# A fitted model's guesses for known or invented materials (not simulated directly)

Calculations on C3H3N5O4 in P3 with ML-r²SCAN yield a r2SCAN gap without the coupling of 2.95 eV.
With ML-r²SCAN, we obtain for C8H12NiN8O4 in P21/c a r2SCAN gap without the coupling of 2.31 eV.
With ML-r²SCAN, we obtain for Ca3 H2 O5 Y2 in Imm2 a r2SCAN gap without the coupling of 4.13 eV.
With ML-r²SCAN, we obtain for Ge1 Pb1 S2 in Pmc21 a r2SCAN gap without the coupling of 1.07 eV.
With ML-r²SCAN, we obtain for Lu7 O32 Ta8 Tl1 in R3 a r2SCAN gap without the coupling of 3.25 eV.
Calculations on Zr3Zn9B7N17 in P-6m2 with ML-r²SCAN yield a r2SCAN gap without the coupling of 1.35 eV.
Calculations on Zn2HgW3S12 in P-1 with ML-r²SCAN yield a r2SCAN gap without the coupling of 1.44 eV.
Calculations on Ni3HgTeSe3O16 in Cmmm with ML-r²SCAN yield a r2SCAN gap without the coupling of 1.41 eV.
Calculations on Ba3 Mg2 O12 Pd1 V2 in P-1 with ML-r²SCAN yield a r2SCAN gap without the coupling of 1.95 eV.
With ML-r²SCAN, we obtain for Co1 I15 Na1 Rb2 Sr1 Y6 in P-1 a r2SCAN gap without the coupling of 0.51 eV.
With ML-r²SCAN, we obtain for AcVSe4 in I41/amd a r2SCAN gap without the coupling of 1.10 eV.
Calculations on C16H12ClNOP in P-1 with ML-r²SCAN yield a r2SCAN gap without the coupling of 2.85 eV.
Calculations on Mg2In2S5 in P3m1 with ML-r²SCAN yield a r2SCAN gap without the coupling of 1.27 eV.
Calculations on Au1 Cs2 Sb1 in Cmcm with ML-r²SCAN yield a r2SCAN gap without the coupling of 1.19 eV.
With ML-r²SCAN, we obtain for Au1 F6 Nb1 in R-3 a r2SCAN gap without the coupling of 1.92 eV.
Calculations on K2 Rh3 S6 in C2/c with ML-r²SCAN yield a r2SCAN gap without the coupling of 0.49 eV.
With ML-r²SCAN, we obtain for Tl3TaSeS3 in R3m a r2SCAN gap without the coupling of 2.43 eV.
Calculations on Cd3(Si4O4)2(OH)2 in C2/m with ML-r²SCAN yield a r2SCAN gap without the coupling of 1.63 eV.
With ML-r²SCAN, we obtain for Tl2TiSb2Se6 in C2/m a r2SCAN gap without the coupling of 0.55 eV.
Calculations on Cs1 H2 K1 O2 in C2/m with ML-r²SCAN yield a r2SCAN gap without the coupling of 4.26 eV.
With ML-r²SCAN, we obtain for B6 O16 Si2 Sr3 in P-1 a r2SCAN gap without the coupling of 6.44 eV.
Calculations on Ag4 K1 S2 Se2 Tl3 in Amm2 with ML-r²SCAN yield a r2SCAN gap without the coupling of 1.04 eV.
With ML-r²SCAN, we obtain for Cs1 K4 O16 Rb3 Te4 in Ama2 a r2SCAN gap without the coupling of 2.95 eV.
Calculations on RbNaLiCl3 in P21/m with ML-r²SCAN yield a r2SCAN gap without the coupling of 5.72 eV.
Calculations on Ca1 Mg1 N4 Ti2 in Pnma with ML-r²SCAN yield a r2SCAN gap without the coupling of 1.23 eV.
With ML-r²SCAN, we obtain for Sn3N4 in Fd-3m a r2SCAN gap without the coupling of 0.96 eV.
Calculations on As2 Cs1 K1 Se6 Sn1 in P21/c with ML-r²SCAN yield a r2SCAN gap without the coupling of 1.55 eV.
Calculations on C1 Li2 O7 P1 Y1 in P21/m with ML-r²SCAN yield a r2SCAN gap without the coupling of 5.90 eV.
Calculations on SnBi6Te5Se5 in P63mc with ML-r²SCAN yield a r2SCAN gap without the coupling of 0.51 eV.
With ML-r²SCAN, we obtain for Sr6Po3Br4Cl2 in P-1 a r2SCAN gap without the coupling of 2.41 eV.
Calculations on Ag3PS3 in R3c with ML-r²SCAN yield a r2SCAN gap without the coupling of 1.44 eV.
With ML-r²SCAN, we obtain for Al2 Ba3 N4 in C2/c a r2SCAN gap without the coupling of 1.83 eV.